Estimates, from a fitted model

ML-estimated formation enthalpy [eV/at.]
Cs2DyI3Cl2: -2.03
FeAg2SnO4: -1.17
K2RbNd2HgF11: -3.38
Bi2Mn4O11 (P21/c, No. 14): -1.71
BaAl4Te7: -0.89
TiGaP2: -0.82
CoO3Sn: -1.69
Bi2S5: -0.25
CrBaS4: -1.20
RhOS2: -0.65
Rb2CuCl2F2: -2.13
Er2H2W3Se2O17: -2.12
Hf3Y4O12: -3.93
FeBr3O9: -0.25
Ba2Pb(AsO4)2: -2.22
GaZn: -0.06
Ga1.89Sn0.11O3: -2.22
K3AgW2O8: -2.06
TaZr3Pt2: -0.81
Sr2SO3: -2.67
K6SrZrW3O15: -2.56
Cr3B (I4/mcm, No. 140): -0.27
SF2: -1.43
TiNi2Ge: -0.57
Ag5Cl8: -0.55
Yb3Si: -0.44
WO4: -1.57
phosphorus mononitride: -0.02
Na3Mg9SbP6: -0.75
Ti2FeAg: -0.10
YbLuO3: -3.84
CoYF4: -3.44